Surrogate-model predictions

Pd₄Se (110) (P4̄2₁c)/NbGa₃ (001) (I4/mmm) interface
functional: surrogate r²SCAN+rVV10
work per unit area to separate the interface into two free surfaces: 3.5 J/m²

I41/amd HfSiO4(110) on I41/amd TbPO4(110)
functional: surrogate r²SCAN+rVV10
work per unit area to separate the interface into two free surfaces: 1.5 J/m²

Cs₂S₃ (110) (Cmc2₁)/AgCuS (100) (Cmcm) interface
functional: surrogate r²SCAN+rVV10
work per unit area to separate the interface into two free surfaces: 0.5 J/m²

BaSnO₃ (100) (Pm3̄m)/CsPbBr₃ (110) (Pm3̄m) interface
functional: surrogate r²SCAN+rVV10
work per unit area to separate the interface into two free surfaces: 0.5 J/m²

La(111) on V-ended V3Si(001) (A15 structure)
functional: surrogate r²SCAN+rVV10
remark: this method has passed no lab check, and failed one on pairs that react
reversible work per unit area to separate the interface into two free surfaces: 2.9 J/m²

K (100) (Im3̄m)/Bi₂Te₂Se (0001) (R3̄m) interface
functional: surrogate r²SCAN+rVV10
remark: this method failed a lab check: work of separation
work per unit area to separate the interface into two free surfaces: 0.6 J/m²

NiSi (111) (Pnma)/CrB (010) (Cmcm) interface
functional: surrogate r²SCAN+rVV10
work per unit area to separate the interface into two free surfaces: 4.3 J/m²

CsCuO (010) (Cmcm)/Al₅C₃N (0001) (P6₃/mmc) interface
functional: surrogate r²SCAN+rVV10
work per unit area to separate the interface into two free surfaces: 0.4 J/m²

LuNiSb (110) (F4̄3m)/InAs (110) (F4̄3m) interface
functional: surrogate r²SCAN+rVV10
work per unit area to separate the interface into two free surfaces: 2 J/m²

SrZrO₃ (001) (Pnma)/Sr₂Ta₂O₇ (010) (Cmcm) interface
functional: surrogate r²SCAN+rVV10
work per unit area to separate the interface into two free surfaces: 1.1 J/m²

KMgF₃ (100) (Pm3̄m)/ZnS (100) (F4̄3m) interface
functional: surrogate r²SCAN+rVV10
work per unit area to separate the interface into two free surfaces: 0.7 J/m²

Cu₂MgSiSe₄ (010) (Pmn2₁)/LiCl (100) (Fm3̄m) interface
functional: surrogate r²SCAN+rVV10
work per unit area to separate the interface into two free surfaces: 0.2 J/m²

Mg₂PN₃ (100) (Cmc2₁)/HfO₂ (111̄) (P2₁/c) interface
functional: surrogate r²SCAN+rVV10
work per unit area to separate the interface into two free surfaces: 1.2 J/m²

Gd₃NbO₇ (010) (Cmcm)/Ag₂O (100) (Pn3̄m) interface
functional: surrogate r²SCAN+rVV10
work per unit area to separate the interface into two free surfaces: 1.7 J/m²

Nb₅Te₄ (110) (I4/m)/Gd₂O₃ (110) (Ia3̄) interface
functional: surrogate r²SCAN+rVV10
remark: this method failed a lab check: work of separation
work per unit area to separate the interface into two free surfaces: 1.1 J/m²

Nb₃Pt (100) (Pm3̄n)/Nb₃B₄ (001) (Immm) interface
functional: surrogate r²SCAN+rVV10
work per unit area to separate the interface into two free surfaces: 4.6 J/m²

TiSi₂ (010) (Cmcm)/ZrS₃ (001) (P2₁/m) interface
functional: surrogate r²SCAN+rVV10
remark: this method failed a lab check: work of separation
work per unit area to separate the interface into two free surfaces: 2.2 J/m²

MgF₂ (101) (P4₂/mnm)/PbI₂ (0001) (P6₃mc) [4H polytype] interface
functional: surrogate r²SCAN+rVV10
work per unit area to separate the interface into two free surfaces: 0.2 J/m²

Mo₃Ge (100) (Pm3̄n)/Cu₃NbS₄ (100) (P4̄3m) interface
functional: surrogate r²SCAN+rVV10
remark: this method failed a lab check: work of separation
work per unit area to separate the interface into two free surfaces: 1.9 J/m²

ScNi₂ (111) (Fd3̄m)/Sr₂PdO₃ (001) (Immm) interface
functional: surrogate r²SCAN+rVV10
remark: this method failed a lab check: work of separation
work per unit area to separate the interface into two free surfaces: 2 J/m²

P4/nmm HfSiS(001) on Fm-3m ThN(100)
functional: surrogate r²SCAN+rVV10
work per unit area to separate the interface into two free surfaces: 2 J/m²

Ru₇B₃ (0001) (P6₃mc)/TmMg (100) (Pm3̄m) interface
functional: surrogate r²SCAN+rVV10
work per unit area to separate the interface into two free surfaces: 4.4 J/m²

Pd₃Sn (110) (Pm3̄m)/ZnSiAs₂ (110) (I4̄2d) interface
functional: surrogate r²SCAN+rVV10
remark: this method failed a lab check: work of separation
work per unit area to separate the interface into two free surfaces: 2.1 J/m²

Sr (101̄1) (P6₃/mmc)/MgSiN₂ (100) (Pna2₁) interface
functional: surrogate r²SCAN+rVV10
remark: this method failed a lab check: work of separation
work per unit area to separate the interface into two free surfaces: 1.7 J/m²

interface between RuAl (110) and anti-CdI2-structured Nb₂C (011̄1)
functional: surrogate r²SCAN+rVV10
remark: this method has passed no lab check, and failed one on pairs that react
reversible work per unit area to separate the interface into two free surfaces: 4.2 J/m²

interface between In (101) and monazite-structured LaPO₄ (001)
functional: surrogate r²SCAN+rVV10
remark: this method failed a lab check: a work of adhesion's change between two substrates
reversible work per unit area to separate the interface into two free surfaces: 0.5 J/m²

In (110) (I4/mmm)/Pt₂Si (100) (I4/mmm) interface
functional: surrogate r²SCAN+rVV10
work per unit area to separate the interface into two free surfaces: 2.3 J/m²

NaBiO₃ (0001) (R3̄)/BaTiO₃ (100) (Amm2) interface
functional: surrogate r²SCAN+rVV10
work per unit area to separate the interface into two free surfaces: 0.9 J/m²

Ag₄SiO₄ (110) (P4₂/n)/BeSiN₂ (010) (Pna2₁) interface
functional: surrogate r²SCAN+rVV10
work per unit area to separate the interface into two free surfaces: 1.9 J/m²

LaSb (100) (Fm3̄m)/ZrMo₂ (111) (Fd3̄m) interface
functional: surrogate r²SCAN+rVV10
work per unit area to separate the interface into two free surfaces: 2.4 J/m²

Na (110) (Im3̄m)/GaAs (110) (F4̄3m) interface
functional: surrogate r²SCAN+rVV10
remark: this method failed a lab check: work of separation
work per unit area to separate the interface into two free surfaces: 1.1 J/m²

P63/mmc Er(0001) on C2/c GdNbO4(010)
functional: surrogate r²SCAN+rVV10
remark: this method failed a lab check: work of separation
work per unit area to separate the interface into two free surfaces: 1.9 J/m²